| Compound | Symmetry | System | Functional | Remark | Result |
|---|---|---|---|---|---|
| amorphous Zn45In29As26 oxide | - | - | ML-r2SCAN+rVV10 | a learned potential made the glass | density 5.68 g/cc |
| Hg3As14 | P21/c | Ge on As's site | ML-HSE | further charges may be stable | ε(0/-) − Ev 0.10 eV |
| ZrS₂ monolayer in contact with Ni(100) | - | - | ML-r2SCAN+rVV10 with HSE06 band edges | this method failed a lab check | ΦBn 0.54 eV |
| In0.125Ga0.875P/In0.0625Al0.9375As0.0625P0.9375 on GaAs(110) | - | - | ML-HSE06 + SOC | this method failed a lab check | CBM of In₀.₀₆₂₅Al₀.₉₃₇₅As₀.₀₆₂₅P₀.₉₃₇₅ relative to In₀.₁₂₅Ga₀.₈₇₅P -0.28 eV |
| amorphous Ge52Si12Te36 | - | - | ML-r2SCAN+D3 | a learned potential made the glass | energy of formation per atom 0.06 eV atom⁻¹ |
| As₃₁Ga₆₉ glass | - | - | ML-r2SCAN+D3 | a learned potential made the glass | predicted band gap (tail states excluded) 1.64 eV |
| Ru₃Pd on a-Al₂O₃ | - | - | ML-r²SCAN | a learned potential made the glass; this method failed a lab check | Φm,eff 4.62 eV |
| IrZn on a-ZrO₂ | - | - | ML-r²SCAN | a learned potential made the glass | rigid work of separation 1.44 J/m² |
| cubic cesium hexafluoronickelate(IV) (Cs₂NiF₆) | Fm3̄m | - | ML-r2SCAN+U | without LO-TO splitting | highest optical phonon frequency at Γ 630 cm-1 |
| Tc3Si on amorphous ZrO2 | - | - | ML-r²SCAN | a learned potential made the glass; this method failed a lab check | Φm,eff 4.25 eV |
| CaSn(H2PS2)6 | R-3 | - | ML-r2SCAN and r2SCAN+rVV10 | - | static dielectric constant κ 5.81 |
| hexagonal hafnium (Hf) | P6₃/mmc | dilute solid solution of gallium | ML-r²SCAN | - | impurity solution energy relative to its pure element -0.61 eV |